Surrogate-model predictions for materials that may not exist (not first-principles results):

Task: estimate the ML-r²SCAN result for the (103) Sc11Si10 surface [I4/mmm, No. 139].
Answer: work function 3.48 eV

Q: What does ML-r2SCAN+rVV10 with HSE06 band edges give for a film of anti-ThCr2Si2-type Gd2BiO2(103) on orthorhombic MoO3(100) (remark: this method failed a lab check; 4f levels left out)?
A: The electron barrier is 0.29 eV.

Task: estimate the ML-r²SCAN result for Sn2CoLa [Cmcm, No. 63].
Answer: estimated band gap 0.00 eV

Task: estimate the ML-GGA-PBEsol result for Sn2Hf2N [P-3m1, No. 164].
Answer: shear modulus 49 GPa

Q: What does an ML model of a learned potential give for amorphous Y51Ta49 oxide?
A: The density is 6.09 g/cm³.

Task: estimate the ML-r²SCAN result for the (100) Sb3GaO6 surface [Cmc21, No. 36] (from the bulk band edges).
Answer: ionization energy 5.93 eV

Q: What does ML-r2SCAN+rVV10 with HSE06 band edges give for Mg_Cu in Ga3Cu3Te4Se2 [C2, No. 5] (remark: further charges may be stable)?
A: The transition level above valence band (+1/0) is 1.29 eV.

Task: estimate the ML-HSE result for the (20-1) Sr2Nb6O21Te2 surface [C2/m, No. 12] (from the bulk band edges).
Answer: ionization energy 8.20 eV

Task: estimate the ML-r2SCAN+rVV10 with HSE06 band edges result for Sb on S's site in Zn2SO [P-1] (in the growth that favours it most) (remark: further charges may be stable).
Answer: formation energy with Fermi level in mid gap 1.62 eV

Task: estimate the ML-r2SCAN+rVV10 with HSE06 band edges result for tetragonal PdS(110) on a rhombohedral Sr3P2O8(01-12) substrate, coincidence cell 2.
Answer: valence offset (film less substrate) 1.80 eV

Q: What does ML-r2SCAN+D4 give for the (01-12) PdBr2 surface [R-3, No. 148]?
A: The ionization energy is 6.47 eV.

Q: What does ML-r2SCAN+rVV10 with HSE06 band edges give for Ag(001)/monazite-structured LaPO4(010)?
A: The electron barrier is 3.41 eV.